{"compound": "In₀.₆₈₇₅Ga₀.₃₁₂₅As–In₀.₃₇₅Al₀.₆₂₅Sb heterointerface, coherently strained to (001)-oriented InAs", "method": "ML-HSE06 with spin–orbit coupling", "remark": "this method failed a lab check", "Ev(In₀.₆₈₇₅Ga₀.₃₁₂₅As) - Ev(In₀.₃₇₅Al₀.₆₂₅Sb) [eV]": -0.40}
{"compound": "In₀.₆₈₇₅Al₀.₃₁₂₅As₀.₂₅Sb₀.₇₅–In₀.₄₃₇₅Al₀.₅Ga₀.₀₆₂₅As₀.₂₅Sb₀.₇₅ heterointerface, coherently strained to (001)-oriented InP", "method": "ML-HSE06 with spin–orbit coupling", "remark": "this method failed a lab check", "Ev(In₀.₆₈₇₅Al₀.₃₁₂₅As₀.₂₅Sb₀.₇₅) - Ev(In₀.₄₃₇₅Al₀.₅Ga₀.₀₆₂₅As₀.₂₅Sb₀.₇₅) [eV]": 0.17}
{"compound": "In₀.₃₇₅Al₀.₂₅Ga₀.₃₇₅As₀.₁₈₇₅Sb₀.₈₁₂₅–InAs₀.₈₁₂₅P₀.₁₈₇₅ heterointerface, coherently strained to (001)-oriented InAs", "method": "ML-HSE06 with spin–orbit coupling", "remark": "this method failed a lab check", "Ev(In₀.₃₇₅Al₀.₂₅Ga₀.₃₇₅As₀.₁₈₇₅Sb₀.₈₁₂₅) - Ev(InAs₀.₈₁₂₅P₀.₁₈₇₅) [eV]": 0.56}
{"compound": "ZnS₀.₀₆₂₅Te₀.₉₃₇₅–In₀.₃₇₅Al₀.₆₂₅As₀.₅Sb₀.₅ heterointerface, coherently strained to (001)-oriented In₀.₄₃₇₅Al₀.₅₆₂₅P", "method": "ML-HSE06 with spin–orbit coupling", "remark": "this method failed a lab check", "Ev(ZnS₀.₀₆₂₅Te₀.₉₃₇₅) - Ev(In₀.₃₇₅Al₀.₆₂₅As₀.₅Sb₀.₅) [eV]": -0.26}
{"compound": "InAs0.5625P0.4375/Al0.625Ga0.375As on GaP0.375Sb0.625(001)", "method": "ML-HSE06 with spin–orbit coupling", "remark": "this method failed a lab check", "Ev(InAs₀.₅₆₂₅P₀.₄₃₇₅) - Ev(Al₀.₆₂₅Ga₀.₃₇₅As) [eV]": 0.12}
{"compound": "Si–In₀.₁₈₇₅Al₀.₈₁₂₅As heterointerface, coherently strained to (001)-oriented Ge", "method": "ML-HSE06 with spin–orbit coupling", "remark": "this method failed a lab check", "Ev(Si) - Ev(In₀.₁₈₇₅Al₀.₈₁₂₅As) [eV]": 0.29}
{"compound": "Ge₀.₈₇₅Sn₀.₁₂₅–In₀.₃₇₅Ga₀.₆₂₅As₀.₈₁₂₅Sb₀.₁₈₇₅ heterointerface, coherently strained to (110)-oriented AlAs₀.₈₁₂₅Sb₀.₁₈₇₅", "method": "ML-HSE06 with spin–orbit coupling", "remark": "this method failed a lab check", "Ev(Ge₀.₈₇₅Sn₀.₁₂₅) - Ev(In₀.₃₇₅Ga₀.₆₂₅As₀.₈₁₂₅Sb₀.₁₈₇₅) [eV]": 0.34}
{"compound": "In₀.₁₈₇₅Al₀.₁₂₅Ga₀.₆₈₇₅As₀.₆₈₇₅P₀.₃₁₂₅–GaAs₀.₅P₀.₅ heterointerface, coherently strained to (001)-oriented GaAs", "method": "ML-HSE06 with spin–orbit coupling", "remark": "this method failed a lab check", "Ev(In₀.₁₈₇₅Al₀.₁₂₅Ga₀.₆₈₇₅As₀.₆₈₇₅P₀.₃₁₂₅) - Ev(GaAs₀.₅P₀.₅) [eV]": -0.02}
{"compound": "In0.5625Al0.1875Ga0.25As/In0.125Ga0.875As0.625Sb0.375 on GaSb(001)", "method": "ML-HSE06 with spin–orbit coupling", "remark": "this method failed a lab check", "Ev(In₀.₅₆₂₅Al₀.₁₈₇₅Ga₀.₂₅As) - Ev(In₀.₁₂₅Ga₀.₈₇₅As₀.₆₂₅Sb₀.₃₇₅) [eV]": -0.39}
{"compound": "In₀.₈₁₂₅Ga₀.₁₈₇₅P–Si₀.₀₉₃₇₅Ge₀.₈₇₅Sn₀.₀₃₁₂₅ heterointerface, coherently strained to (110)-oriented Ge", "method": "ML-HSE06 with spin–orbit coupling", "remark": "this method failed a lab check", "Ev(In₀.₈₁₂₅Ga₀.₁₈₇₅P) - Ev(Si₀.₀₉₃₇₅Ge₀.₈₇₅Sn₀.₀₃₁₂₅) [eV]": -0.83}
{"compound": "In0.0625Ga0.9375As/Al0.4375Ga0.5625As0.625P0.375 on AlP(001)", "method": "ML-HSE06 with spin–orbit coupling", "remark": "this method failed a lab check", "Ev(In₀.₀₆₂₅Ga₀.₉₃₇₅As) - Ev(Al₀.₄₃₇₅Ga₀.₅₆₂₅As₀.₆₂₅P₀.₃₇₅) [eV]": 0.54}
{"compound": "AlAs₀.₂₅Sb₀.₇₅–CdS₀.₆₂₅Te₀.₃₇₅ heterointerface, coherently strained to (110)-oriented InP", "method": "ML-HSE06 with spin–orbit coupling", "remark": "this method failed a lab check", "Ev(AlAs₀.₂₅Sb₀.₇₅) - Ev(CdS₀.₆₂₅Te₀.₃₇₅) [eV]": 0.81}
{"compound": "GaAs0.5Sb0.5/In0.625Ga0.375P on AlAs0.875Sb0.125(001)", "method": "ML-HSE06 with spin–orbit coupling", "remark": "this method failed a lab check", "Ev(GaAs₀.₅Sb₀.₅) - Ev(In₀.₆₂₅Ga₀.₃₇₅P) [eV]": 0.97}
{"compound": "In₀.₃₁₂₅Ga₀.₆₈₇₅As₀.₇₅Sb₀.₂₅–InAs₀.₅₆₂₅P₀.₄₃₇₅ heterointerface, coherently strained to (110)-oriented InP", "method": "ML-HSE06 with spin–orbit coupling", "remark": "this method failed a lab check", "Ev(In₀.₃₁₂₅Ga₀.₆₈₇₅As₀.₇₅Sb₀.₂₅) - Ev(InAs₀.₅₆₂₅P₀.₄₃₇₅) [eV]": 0.33}
{"compound": "Si₀.₅₉₃₇₅Ge₀.₄₀₆₂₅–In₀.₆₈₇₅Ga₀.₃₁₂₅P₀.₅₆₂₅Sb₀.₄₃₇₅ heterointerface, coherently strained to (001)-oriented GaAs", "method": "ML-HSE06 with spin–orbit coupling", "remark": "this method failed a lab check", "Ev(Si₀.₅₉₃₇₅Ge₀.₄₀₆₂₅) - Ev(In₀.₆₈₇₅Ga₀.₃₁₂₅P₀.₅₆₂₅Sb₀.₄₃₇₅) [eV]": -0.44}
{"compound": "GaAs0.6875Sb0.3125/In0.4375Al0.4375Ga0.125Sb on Zn0.0625Cd0.9375Se(110)", "method": "ML-HSE06 with spin–orbit coupling", "remark": "this method failed a lab check", "Ev(GaAs₀.₆₈₇₅Sb₀.₃₁₂₅) - Ev(In₀.₄₃₇₅Al₀.₄₃₇₅Ga₀.₁₂₅Sb) [eV]": -0.21}
{"compound": "Al₀.₆₈₇₅Ga₀.₃₁₂₅As–GaAs₀.₃₁₂₅Sb₀.₆₈₇₅ heterointerface, coherently strained to (110)-oriented In₀.₈₁₂₅Al₀.₁₈₇₅P", "method": "ML-HSE06 with spin–orbit coupling", "remark": "this method failed a lab check", "Ev(Al₀.₆₈₇₅Ga₀.₃₁₂₅As) - Ev(GaAs₀.₃₁₂₅Sb₀.₆₈₇₅) [eV]": -1.03}
{"compound": "Al₀.₈₁₂₅Ga₀.₁₈₇₅As–In₀.₂₅Al₀.₇₅As₀.₁₈₇₅P₀.₈₁₂₅ heterointerface, coherently strained to (001)-oriented GaAs", "method": "ML-HSE06 with spin–orbit coupling", "remark": "this method failed a lab check", "Ev(Al₀.₈₁₂₅Ga₀.₁₈₇₅As) - Ev(In₀.₂₅Al₀.₇₅As₀.₁₈₇₅P₀.₈₁₂₅) [eV]": 0.30}
{"compound": "GaAs₀.₆₂₅Sb₀.₃₇₅–Al₀.₁₂₅Ga₀.₈₇₅As heterointerface, coherently strained to (001)-oriented GaAs", "method": "ML-HSE06 with spin–orbit coupling", "remark": "this method failed a lab check", "Ev(GaAs₀.₆₂₅Sb₀.₃₇₅) - Ev(Al₀.₁₂₅Ga₀.₈₇₅As) [eV]": 0.63}
{"compound": "In₀.₃₁₂₅Ga₀.₆₈₇₅As₀.₃₁₂₅Sb₀.₆₈₇₅–GaSb heterointerface, coherently strained to (001)-oriented InAs", "method": "ML-HSE06 with spin–orbit coupling", "remark": "this method failed a lab check", "Ev(In₀.₃₁₂₅Ga₀.₆₈₇₅As₀.₃₁₂₅Sb₀.₆₈₇₅) - Ev(GaSb) [eV]": -0.11}
{"compound": "GaSb–In₀.₇₅Al₀.₂₅As heterointerface, coherently strained to (110)-oriented GaSb", "method": "ML-HSE06 with spin–orbit coupling", "remark": "this method failed a lab check", "Ev(GaSb) - Ev(In₀.₇₅Al₀.₂₅As) [eV]": 0.67}
{"compound": "In₀.₅Ga₀.₅P–Hg₀.₆₈₇₅Mg₀.₃₁₂₅S heterointerface, coherently strained to (001)-oriented GaAs", "method": "ML-HSE06 with spin–orbit coupling", "remark": "this method failed a lab check", "Ev(In₀.₅Ga₀.₅P) - Ev(Hg₀.₆₈₇₅Mg₀.₃₁₂₅S) [eV]": 0.45}
{"compound": "InP–In₀.₅Al₀.₅As₀.₆₂₅Sb₀.₃₇₅ heterointerface, coherently strained to (001)-oriented InP", "method": "ML-HSE06 with spin–orbit coupling", "remark": "this method failed a lab check", "Ev(InP) - Ev(In₀.₅Al₀.₅As₀.₆₂₅Sb₀.₃₇₅) [eV]": -0.71}
{"compound": "In0.3125Al0.625Ga0.0625P/In0.0625Al0.4375Ga0.5As0.8125P0.1875 on GaAs0.5625P0.4375(001)", "method": "ML-HSE06 with spin–orbit coupling", "remark": "this method failed a lab check", "Ev(In₀.₃₁₂₅Al₀.₆₂₅Ga₀.₀₆₂₅P) - Ev(In₀.₀₆₂₅Al₀.₄₃₇₅Ga₀.₅As₀.₈₁₂₅P₀.₁₈₇₅) [eV]": -0.59}
{"compound": "AlAs₀.₃₇₅P₀.₆₂₅–Al₀.₆₂₅Ga₀.₃₇₅As₀.₄₃₇₅Sb₀.₅₆₂₅ heterointerface, coherently strained to (110)-oriented GaAs", "method": "ML-HSE06 with spin–orbit coupling", "remark": "this method failed a lab check", "Ev(AlAs₀.₃₇₅P₀.₆₂₅) - Ev(Al₀.₆₂₅Ga₀.₃₇₅As₀.₄₃₇₅Sb₀.₅₆₂₅) [eV]": -1.29}
{"compound": "CdS₀.₈₇₅Se₀.₁₂₅–Al₀.₃₇₅Ga₀.₆₂₅As₀.₆₂₅Sb₀.₃₇₅ heterointerface, coherently strained to (001)-oriented GaAs", "method": "ML-HSE06 with spin–orbit coupling", "remark": "this method failed a lab check", "Ev(CdS₀.₈₇₅Se₀.₁₂₅) - Ev(Al₀.₃₇₅Ga₀.₆₂₅As₀.₆₂₅Sb₀.₃₇₅) [eV]": -1.61}
{"compound": "Hg₀.₅Mg₀.₅Te–CdTe heterointerface, coherently strained to (001)-oriented CdS₀.₃₇₅Te₀.₆₂₅", "method": "ML-HSE06 with spin–orbit coupling", "remark": "this method failed a lab check", "Ev(Hg₀.₅Mg₀.₅Te) - Ev(CdTe) [eV]": -0.07}
{"compound": "Hg0.25Zn0.25Mg0.5S/In0.5625Al0.4375As0.0625P0.9375 on GaAs(001)", "method": "ML-HSE06 with spin–orbit coupling", "remark": "this method failed a lab check", "Ev(Hg₀.₂₅Zn₀.₂₅Mg₀.₅S) - Ev(In₀.₅₆₂₅Al₀.₄₃₇₅As₀.₀₆₂₅P₀.₉₃₇₅) [eV]": -1.02}
{"compound": "Zn₀.₁₂₅Mg₀.₈₇₅S₀.₈₇₅Se₀.₁₂₅–Zn₀.₃₁₂₅Mg₀.₆₈₇₅S heterointerface, coherently strained to (001)-oriented GaAs", "method": "ML-HSE06 with spin–orbit coupling", "remark": "this method failed a lab check", "Ev(Zn₀.₁₂₅Mg₀.₈₇₅S₀.₈₇₅Se₀.₁₂₅) - Ev(Zn₀.₃₁₂₅Mg₀.₆₈₇₅S) [eV]": -0.04}
{"compound": "In₀.₁₈₇₅Al₀.₃₁₂₅Ga₀.₅N–In₀.₁₂₅Ga₀.₈₇₅N heterointerface, coherently strained to (10−10)-oriented GaN", "method": "ML-HSE06 with spin–orbit coupling", "remark": "this method failed a lab check", "Ev(In₀.₁₈₇₅Al₀.₃₁₂₅Ga₀.₅N) - Ev(In₀.₁₂₅Ga₀.₈₇₅N) [eV]": -0.18}
{"compound": "Si₀.₀₆₂₅Ge₀.₉₃₇₅–Si₀.₈₇₅Ge₀.₁₂₅ heterointerface, coherently strained to (001)-oriented InP", "method": "ML-HSE06 with spin–orbit coupling", "remark": "this method failed a lab check", "Ev(Si₀.₀₆₂₅Ge₀.₉₃₇₅) - Ev(Si₀.₈₇₅Ge₀.₁₂₅) [eV]": 0.44}
{"compound": "In₀.₄₃₇₅Ga₀.₅₆₂₅P–AlAs₀.₁₂₅P₀.₈₇₅ heterointerface, coherently strained to (001)-oriented GaAs", "method": "ML-HSE06 with spin–orbit coupling", "remark": "this method failed a lab check", "Ev(In₀.₄₃₇₅Ga₀.₅₆₂₅P) - Ev(AlAs₀.₁₂₅P₀.₈₇₅) [eV]": 0.37}